Machine-learning estimates, not calculations

{"compound": "beta-Ga2O3", "space_group": "C2/m, No. 12", "system": "Ti(Ga)–Cu(i) center", "method": "estimated HSE06", "pair binding energy for (Ti(Ga)–Cu(i))[+3] from Ti(Ga)[+1] + Cu(i)[+2] (energy cost of separating the pair) [eV]": -0.76}
{"compound": "zincblende InP", "system": "V(P)–N(i) center", "method": "ML-HSE06", "pair binding energy for (V(P)–N(i))[+1] from V(P)[+1] + N(i)[0] (energy cost of separating the pair) [eV]": 1.7}
{"compound": "bixbyite Y2O3", "system": "V(Y)–Co(i) center", "method": "estimated HSE06", "pair binding energy for (V(Y)–Co(i))[+2] from V(Y)[0] + Co(i)[+2] (energy cost of separating the pair) [eV]": 2.13}
{"compound": "theta-Al2O3", "space_group": "C2/m, No. 12", "system": "Ba(Al)–Mg(Al) center", "method": "ML-estimated HSE06", "pair binding energy for (Ba(Al)–Mg(Al))[-1] from Ba(Al)[0] + Mg(Al)[-1] (energy cost of separating the pair) [eV]": 0.39}
{"compound": "GaSb-I", "system": "C(Sb)–Ga(Sb) center", "method": "ML-HSE06", "pair binding energy for (C(Sb)–Ga(Sb))[-1] from C(Sb)[-1] + Ga(Sb)[0] (energy cost of separating the pair) [eV]": 0.08}
{"compound": "bixbyite In2O3", "space_group": "Ia-3, No. 206", "system": "Ba(In)–N(O) center", "method": "surrogate HSE06", "pair binding energy for (Ba(In)–N(O))[+3] from Ba(In)[-1] + N(O)[+4] (energy cost of separating the pair) [eV]": 2.02}
{"compound": "2H-AlN", "system": "Ba(Al)–In(Al) center", "method": "estimated HSE06", "pair binding energy for (Ba(Al)–In(Al))[0] from Ba(Al)[0] + In(Al)[0] (energy cost of separating the pair) [eV]": 0.02}
{"compound": "β-Si3N4", "system": "S(N)–Se(N) center", "method": "estimated HSE06", "pair binding energy for neutral pair from neutral constituents (energy cost of separating the pair) [eV]": 1.38}
{"compound": "diamond cubic Si", "space_group": "Fd-3m, No. 227", "system": "F(i)–Fe(i) center", "method": "surrogate HSE06", "pair binding energy for (F(i)–Fe(i))[0] from F(i)[-1] + Fe(i)[+1] (energy cost of separating the pair) [eV]": 1}
{"compound": "CuAu-I ordered InGaAs2", "space_group": "P-4m2", "system": "C on As's site next to P on As's site, an ordered alloy", "method": "ML-estimated HSE06", "pair binding energy for Fermi level at the conduction band minimum (energy cost of separating the pair) [eV]": -0.02}
{"compound": "rocksalt MgO", "system": "defect pair of B on the Mg site and vanadium at an interstitial site", "method": "ML-predicted HSE06", "pair binding energy for (B(Mg)–vanadium(i))[+3] from B(Mg)[+1] + vanadium(i)[+2] (energy cost of separating the pair) [eV]": 0.59}
{"compound": "baddeleyite (ZrO2)", "system": "Cl(O)–Nb(Zr) center", "method": "ML-HSE06", "pair binding energy for Fermi level in the middle of the gap (energy cost of separating the pair) [eV]": -0.09}
{"compound": "hexagonal La2O3", "system": "C(O)–La(i) center", "method": "estimated HSE06", "pair binding energy for (C(O)–La(i))[+2] from C(O)[-1] + La(i)[+3] (energy cost of separating the pair) [eV]": 1.22}
{"compound": "HfSiO4", "space_group": "I4_1/amd, No. 141", "system": "In(Hf)–S(O) center", "method": "ML-predicted HSE06", "pair binding energy for (In(Hf)–S(O))[-1] from In(Hf)[-1] + S(O)[0] (energy cost of separating the pair) [eV]": 0.45}
{"compound": "wurtzite GaN", "space_group": "P6_3mc, No. 186", "system": "As(Ga)–La(Ga) center", "method": "estimated HSE06", "pair binding energy for Fermi level in the middle of the gap (energy cost of separating the pair) [eV]": 0.32}
{"compound": "alpha-quartz GeO2", "space_group": "P3121", "system": "Ca on Ge's site next to Fe on Ge's site", "method": "ML-estimated HSE06", "pair binding energy for (Ca(Ge)–Fe(Ge))[+1] from Ca(Ge)[0] + Fe(Ge)[+1] (energy cost of separating the pair) [eV]": 1.4}
{"compound": "zincblende Si0.5Ge0.5", "system": "Cu(Si)–V(Si) center, alloy in an ordered configuration", "method": "ML-estimated HSE06", "pair binding energy for (Cu(Si)–V(Si))[+1] from Cu(Si)[0] + V(Si)[+1] (energy cost of separating the pair) [eV]": 0.78}
{"compound": "rutile SnO2", "space_group": "P42/mnm", "system": "Ca on Sn's site next to interstitial K", "method": "surrogate HSE06", "pair binding energy for (Ca(Sn)–K(i))[-1] from Ca(Sn)[-2] + K(i)[+1] (energy cost of separating the pair) [eV]": 1.2}
{"compound": "HfO2", "space_group": "Pca21", "system": "Al on Hf's site next to Ba on Hf's site", "method": "ML-estimated HSE06", "pair binding energy for Fermi level in the middle of the gap (energy cost of separating the pair) [eV]": 0.41}
{"compound": "ordered Hf0.5Zr0.5O2", "space_group": "Pc, No. 7", "system": "Ta(Zr)–Be(i) center, alloy in an ordered configuration", "method": "surrogate HSE06", "pair binding energy for (Ta(Zr)–Be(i))[0] from Ta(Zr)[0] + Be(i)[0] (energy cost of separating the pair) [eV]": 0.47}
{"compound": "h-BN", "space_group": "P63/mmc", "system": "B on N's site next to interstitial Ni", "method": "surrogate HSE06", "pair binding energy for neutral pair from neutral constituents (energy cost of separating the pair) [eV]": 2.71}
{"compound": "zircon-type ZrSiO4", "system": "Li(Si)–V(Si) center", "method": "ML-estimated HSE06", "pair binding energy for (Li(Si)–V(Si))[0] from Li(Si)[0] + V(Si)[0] (energy cost of separating the pair) [eV]": 1.76}
{"compound": "InGaZnO4", "space_group": "P2/m", "system": "Ca on In's site next to Mg on Ga's site, an ordered alloy", "method": "ML-predicted HSE06", "pair binding energy for (Ca(In)–Mg(Ga))[-1] from Ca(In)[0] + Mg(Ga)[-1] (energy cost of separating the pair) [eV]": 0.12}
{"compound": "zincblende GaAs", "system": "Te(As)–Na(i) center", "method": "ML-predicted HSE06", "pair binding energy for (Te(As)–Na(i))[+2] from Te(As)[+1] + Na(i)[+1] (energy cost of separating the pair) [eV]": -0.34}